ML estimates for known or invented materials (not first-principles results):

[ML-DFT-r2SCAN] Ir9CuInHf2 (No. 160): width of hyperbolic range = 0.00 eV
[ML-DFT-r2SCAN] Zn2Au8P (No. 123): width of hyperbolic range = 0.00 eV
[ML-DFT-r2SCAN] ZrMgCa2P4 (No. 10): width of hyperbolic range = 0.01 eV
[ML-DFT-r2SCAN] VLa2B6 (No. 191): width of hyperbolic range = 0.00 eV
[ML-DFT-r2SCAN] Au2Ga11Zn3Ba5 (No. 10): width of hyperbolic range = 0.00 eV
[ML-DFT-r2SCAN] Nd2Rh3Sr (No. 191): width of hyperbolic range = 0.00 eV
[ML-DFT-r2SCAN] IRh3Al2 (No. 191): width of hyperbolic range = 0.00 eV
[ML-DFT-r2SCAN] UAg2Cu3 (P6/mmm): width of hyperbolic range = 0.00 eV
[ML-DFT-r2SCAN] Cu8Zr3Hf (No. 186): width of hyperbolic range = 0.00 eV
[ML-DFT-r2SCAN] Ti4RuB4 (No. 137): width of hyperbolic range = 0.00 eV
[ML-DFT-r2SCAN] Zn24Hf2DyP5 (No. 123): width of hyperbolic range = 0.00 eV
[ML-DFT-r2SCAN] ZrCuZnMg (Pmmm): width of hyperbolic range = 0.00 eV